Surrogate-model predictions

When cubic TiC(100) covered by CrSi2-type NbGe$_{2}$(0001) is calculated with surrogate r²SCAN+rVV10, the work of separation is 2.3 J m-2.
We ran surrogate r²SCAN+rVV10 on P-3m1 Ge2As2Te5(0001) on F-43m InP(111)A and found that its work of separation is 0.4 J m-2.
When R-3 MgTiO3(01-12) on Pna21 CdP2(100) is calculated with surrogate r²SCAN+rVV10, the work of separation is 0.86 J m-2.
When RuAl(110) on a KBr(001) substrate is calculated with surrogate r²SCAN+rVV10 (remark: this method failed a lab check: a work of adhesion's change between two substrates), the work of separation is 0.48 J m-2.
When rhombohedral HgIn(01-12) covered by cubic Ti$_{2}$C(111) is calculated with surrogate r²SCAN+rVV10, the work of separation is 2.93 J m-2.
When P63/mmc Mg(10-11) on P-3m1 Sm2O2Se(01-11) is calculated with surrogate r²SCAN+rVV10 (remark: this method failed a lab check: work of separation), the work of separation is 1.16 J m-2.
We ran surrogate r²SCAN+rVV10 on antifluorite Ir$_{2}$P(111) covered by orthorhombic Pd$_{7}$Se$_{4}$(010) and found that its work of separation is 2.66 J m-2.
When tetragonal NbTe$_{4}$(100) covered by body-centered cubic Nb(100) is calculated with surrogate r²SCAN+rVV10, the work of separation is 2.77 J m-2.
We ran surrogate r²SCAN+rVV10 on face-centered cubic Au(100) covered by rhombohedral Ni$_{3}$S$_{2}$(10-11) and found that its work of separation is 1.67 J m-2.
We ran surrogate r²SCAN+rVV10 on cubic RhSi(110) covered by body-centered cubic Mo(110) and found that its work of separation is 4.07 J m-2.
We ran surrogate r²SCAN+rVV10 on P-3m1 TiTe2(0001) on P-3m1 Co2AlSi2(01-11) and found that its work of separation is 0.68 J m-2.
We ran surrogate r²SCAN+rVV10 on cubic CdSe(111)A covered by fcc Cu(111) (remark: this method failed a lab check: work of separation) and found that its work of separation is 1.03 J m-2.
We ran surrogate r²SCAN+rVV10 on zircon-type CaCrO$_{4}$(100) covered by cubic HfO$_{2}$(111) and found that its work of separation is 1.01 J m-2.
When cubic CdTe(100) covered by tetragonal WB(001) is calculated with surrogate r²SCAN+rVV10 (remark: this method failed a lab check: work of separation), the work of separation is 1.25 J m-2.
When cubic LaH$_{2}$(110) covered by tetragonal Pd$_{4}$Se(100) is calculated with surrogate r²SCAN+rVV10, the work of separation is 3.09 J m-2.
When hexagonal Pd$_{2}$Ge(10-10) covered by 1T-PtTe$_{2}$(0001) is calculated with surrogate r²SCAN+rVV10, the work of separation is 1.46 J m-2.